Surrogate-model predictions for real and hypothetical materials (not calculations)

| Compound | Symmetry | System | Theory | Remark | Result |
|---|---|---|---|---|---|
| LaBiOSe2 | P4/nmm | H at an interstitial site (H_i) | an ML model of the study of a defect (r2SCAN+rVV10, against HSE06's band edges) | further charges may be stable | defect formation energy at mid-gap under the most favorable growth conditions 0.45 eV |
| film of Cu2SnS3(010) [Cc] on GdNbO4(010) [C2/c] | - | - | ML-r2SCAN+rVV10 | this method failed a lab check | work of separation per unit area 0.71 J/m2 |
| As52Ga48 glass | - | - | ML-r2SCAN+D3 | a learned potential made the glass | predicted electronic band gap ignoring tail states 1.67 eV |
| 40.3La2O3–27.7Ta2O5–31.9TiO2 glass (mol%) | - | - | ML-r2SCAN+rVV10 | a learned potential made the glass | mass per unit volume 6.58 g/cm^3 |
| BaV3(PO4)2F2 (100) | C2 | - | ML-r2SCAN+U+rVV10 | - | surface energy γ 0.98 J/m2 |
| CaCo(PO4)2 | C2/m | - | ML-r2SCAN+U | - | G-modulus 55 GPa |
| SrVO3 in contact with 6H-SiC(000-1) | - | - | ML-DFT (r2SCAN) | - | areal energy density of the interface -1.83 J/m2 |
| TiAl on GaSb(001) | - | - | ML-DFT (r2SCAN) | - | areal energy density of the interface 0.73 J/m2 |
| bilayer CrCl2 | - | - | ML-r2SCAN+rVV10 | this method failed a lab check | separation energy per unit area 0.207 J/m2 |
| Si72H28 glass (2.041 g/cm3) | - | - | ML-r2SCAN+rVV10 | a learned potential made the glass | formation energy 0.21 eV atom⁻¹ |
| Si9As15Te76 glass | - | - | ML-r2SCAN+D3 | a learned potential made the glass | formation energy 0.09 eV atom⁻¹ |
| In0.25Al0.6875Ga0.0625N/InGaN (25% In) heterojunction (substrate: ZnO(0001)) | - | - | ML-HSE06 with spin–orbit coupling | this method failed a lab check | conduction-band edge of the second layer above that of the first layer -0.73 eV |
| ThCd3In14Cu3 | P63/mmc | - | ML-DFT (r2SCAN) | - | G-modulus 16.5 GPa |
| largely disordered LaZr in contact with amorphous HfO2, with 2 O/nm² at the interface | - | - | ML-DFT (r2SCAN) | a learned potential made the glass | work of adhesion Wad for rigid separation 3.71 J/m2 |
| ScMn6Sn6 | Imm2 | - | ML-DFT (r2SCAN) | - | plasma energy 2.37 eV |
| TiCr2 in contact with AlGaN2(000-1) | - | - | ML-DFT (r2SCAN) | - | areal energy density of the interface 0.03 J/m2 |